Estimated by a model fitted to DFT

perovskite calcium stannate (010) grown on cubic potassium chloride (100) was studied in ML-r²SCAN+rVV10, where its work of separation W$_{sep}$ equals 0.44 J m-2.
Within ML-r²SCAN+rVV10, tetragonal Hf$_5$Te$_4$(110) grown on cubic LaRu$_2$(110) is found to have a work of separation W$_{sep}$ of 2.71 J m-2.